Machine-learning estimates, not calculations

Q: What does ML-predicted r²SCAN+rVV10 give for rock-salt TbAs(100) on top of rock-salt NaI(100) (remark: this method failed a lab check: work of separation)?
A: The work of separation is 0.34 J m-2.

Q: What does ML-predicted r²SCAN+rVV10 give for Fm-3m Co(111) on R-3 CrBr3(0001) (remark: this method failed a lab check: work of separation)?
A: The work of separation is 0.39 J m-2.

Q: What does ML-predicted r²SCAN+rVV10 give for tetragonal TiSb2(110) on top of monoclinic HfTe3(001)?
A: The work of separation is 0.81 J m-2.

Task: estimate the ML-predicted r²SCAN+rVV10 result for cubic Rb2Te(110) on top of cubic CaSe(100).
Answer: work of separation 0.33 J m-2

Q: What does ML-predicted r²SCAN+rVV10 give for tetragonal MnGa(001) on top of cubic YIr2(111)?
A: The work of separation is 3.66 J m-2.

Task: estimate the ML-predicted r²SCAN+rVV10 result for WC-type ZrTe(11-20) on top of orthorhombic perovskite NaMgF3(010) (remark: this method failed a lab check: work of separation).
Answer: work of separation 0.64 J m-2

Q: What does ML-predicted r²SCAN+rVV10 give for orthorhombic Nb2B3(010) on top of CrB-type TaB(111)?
A: The work of separation is 4.43 J m-2.

Task: estimate the ML-predicted r²SCAN+rVV10 result for CsCl-type HoHg(110) on top of tetragonal K2PdCl4(001) (remark: this method failed a lab check: work of separation).
Answer: work of separation 1.59 J m-2

Q: What does ML-predicted r²SCAN+rVV10 give for fcc Al(111) on top of β-PbF2(111) (remark: this method failed a lab check: work of separation)?
A: The work of separation is 0.8 J m-2.

Task: estimate the ML-predicted r²SCAN+rVV10 result for Pm-3m TbZn(110) on Immm K2PtS2(011) (remark: this method failed a lab check: work of separation).
Answer: work of separation 0.97 J m-2

Task: estimate the ML-predicted r²SCAN+rVV10 result for P-6m2 NbN(10-10) on I-42d CdSnAs2(110) (remark: this method failed a lab check: work of separation).
Answer: work of separation 0.65 J m-2

Task: estimate the ML-predicted r²SCAN+rVV10 result for orthorhombic SrSn(010) on top of cubic ZrO2(110) (remark: this method failed a lab check: work of separation).
Answer: work of separation 1.34 J m-2